About these data: all values are estimated by a machine-learned model of the named method and are neither calculated nor measured. Some random noise has been added.

The dopant segregation energy (positive if the dopant prefers the semiconductor interior to every interface site) obtained with surrogate r2SCAN meta-GGA for one C atom in place of a host Si atom at the Er5Si3/Si (100) interface (remark: an idealized interface) is -1.13 eV.
Based on surrogate r2SCAN meta-GGA, the segregation energy per atom (most stable interface position minus a position inside the semiconductor) for interstitial Cr at the junction of TaMoN (relaxed from COD 1525430) and Si (100) (remark: an idealized interface) is estimated at -2.6 eV.
In surrogate r2SCAN meta-GGA, the interface segregation energy (lowest-energy interface site minus semiconductor bulk site) associated with a single S atom replacing Si located at the Si (100)/Tl boundary (remark: an idealized interface) is -2.6 eV.
We report the surrogate r2SCAN meta-GGA best-site segregation energy (interface minus semiconductor interior) for a single Ru interstitial at the junction of La (fcc) and Si (110) (remark: an idealized interface) as -2.9 eV.
Within surrogate r2SCAN meta-GGA, the dopant segregation energy for the Au interstitial at the interface of Cr3Si (A15) on SiGe (100) (remark: an idealized interface) comes to about -2.3 eV.
The short answer is that the surrogate r2SCAN meta-GGA best-site segregation energy for Zn occupying one Si site located at the SiGe (100)/amorphous Dy0.9Si0.1O1.55 boundary (remark: an idealized interface; a learned potential made the glass) is -0.06 eV.
According to surrogate r2SCAN meta-GGA, the segregation energy (dopant energy at the best interface site minus that inside the semiconductor) for N occupying one Ge site sitting between the Ni2Ga3 film and the Ge (100) surface (remark: an idealized interface) equals -1.9 eV.
With the surrogate r2SCAN meta-GGA functional, the dopant segregation energy for the LaSi/SiGe (100) interface with an interstitial F atom (remark: an idealized interface) works out to -2.7 eV.
Surrogate r2SCAN meta-GGA | the Co_i defect at the boundary between Si (110) and a film of Pt7Cu (relaxed from COD 9017665) (remark: an idealized interface) | best-site segregation energy | -1.9 eV
According to surrogate r2SCAN meta-GGA, the dopant segregation energy (positive if the dopant prefers the semiconductor interior to every interface site) for substitutional Mg on the Si site at the plane of contact between NbSi2 and SiGe (100) (remark: an idealized interface) equals about -1.7 eV.
The short answer is that the surrogate r2SCAN meta-GGA dopant segregation energy (best interface site relative to the semiconductor interior, negative if the interface is preferred) for Ga on the Si sublattice located at the Si (100)/amorphous AlO1.29N0.14 boundary (remark: an idealized interface; a learned potential made the glass) is 0.5 eV.
Property: best-site segregation energy; system: Al at a site normally held by Ge at the Ta/Ge (111) interface (remark: an idealized interface); surrogate r2SCAN meta-GGA value: about 0.0 eV.
Note that the surrogate r2SCAN meta-GGA segregation energy (energy change on moving the dopant from inside the semiconductor to its most stable interface site) for Sb at a site normally held by Si at the Sn (white tin)/SiGe (110) interface (remark: an idealized interface) is -1.35 eV.
